Estimates for ideal, clean interfaces

* V3S(110) [I-42m]/Zr9S2(001) [I41/amd]: estimated r2SCAN+rVV10 ideal work of separation (W_sep) 3.1 J m⁻²
* Fm-3m LuS(100) on P21/c La2Si2O7(011): estimated r2SCAN+rVV10 (remark: this method failed a lab check: work of separation) ideal work of separation (W_sep) 1.2 J m⁻²
* Cmcm LaRh(001) on Pnna SnWO4(010): estimated r2SCAN+rVV10 (remark: this method failed a lab check: work of separation) ideal work of separation (W_sep) 1.5 J m⁻²
* R-3m RbLuSe2(10-14) on Pnma Rb2ZnCl4(010): estimated r2SCAN+rVV10 ideal work of separation (W_sep) 0.4 J m⁻²
* YPt3(100) [Pm-3m]/LaRh(001) [Cmcm]: estimated r2SCAN+rVV10 ideal work of separation (W_sep) 3.6 J m⁻²
* LaMg(100) [Pm-3m]/Pt(111) [Fm-3m]: estimated r2SCAN+rVV10 ideal work of separation (W_sep) 4.4 J m⁻²
* Rh(100) [Fm-3m]/LaRu2(110) [Fd-3m]: estimated r2SCAN+rVV10 ideal work of separation (W_sep) 4.7 J m⁻²
* YOF(01-12) [R-3m]/SnS(100) [Pnma]: estimated r2SCAN+rVV10 ideal work of separation (W_sep) 0.5 J m⁻²
* Fd-3m PrMg2(110) on Fm-3m Ir(100): estimated r2SCAN+rVV10 ideal work of separation (W_sep) 4.4 J m⁻²
* CuTe(001) [Pmmn]/PdCu3(111) [Pm-3m]: estimated r2SCAN+rVV10 ideal work of separation (W_sep) 1.2 J m⁻²
* MgGeAs2(001) [I-42d]/ZnIn2Te4(100) [I-4]: estimated r2SCAN+rVV10 ideal work of separation (W_sep) 1.2 J m⁻²
* Pnma TlAgTe(001) on F-43m GaN(110): estimated r2SCAN+rVV10 ideal work of separation (W_sep) 0.9 J m⁻²
* Pm-3m YPt3(100) on I41md TaAs(103): estimated r2SCAN+rVV10 ideal work of separation (W_sep) 3.1 J m⁻²
* Rb2Se(111) [Fm-3m]/MgCl2(0001) [P-3m1]: estimated r2SCAN+rVV10 ideal work of separation (W_sep) 0.2 J m⁻²
* Pt(111)/VC(110) (rock salt type) stack: estimated r2SCAN+rVV10 (remark: this method has passed no lab check, and failed one on pairs that react) separation work 4.7 J m⁻²
* Pnma IrGe(001) on I4/mcm Zr2Si(101): estimated r2SCAN+rVV10 ideal work of separation (W_sep) 3.6 J m⁻²